Crystal, Space group, Case, Functional, Remark, Result
WN2(0001) surface, P-6m2, from the bulk band edges, ML-r²SCAN, -, ionization energy 7.19 eV
1L Bi2Te3 in contact with ZrTe2, -, -, ML-r2SCAN+rVV10, -, work per unit area to rigidly separate the interface 0.25 J/m²
"largely disordered AuTi/amorphous ZrO2 stack, with 4.5 O/nm² at the interface", -, -, ML-r²SCAN, a learned potential made the glass, unrelaxed Wad 3.79 J/m²
CeRh2Si2, I4/mmm, "neutral Si vacancy, Si-rich", ML-r²SCAN, -, formation energy E_f 3.06 eV
Cu4HfO4, P2/c, -, ML-HSE06, -, estimated energy gap 2.31 eV
La4O5S(100) surface, Fm-3c, -, ML-r2SCAN+rVV10, -, ionization energy 4.45 eV
NbFeSb half-Heusler, -, -, ML-r²SCAN, -, effective mass of a hole (m*h) 0.98 m0
1L phosphorene in contact with Co(10-10), -, -, ML-r2SCAN+rVV10 with HSE06 band edges, this method failed a lab check, n-type Schottky barrier height 0.61 eV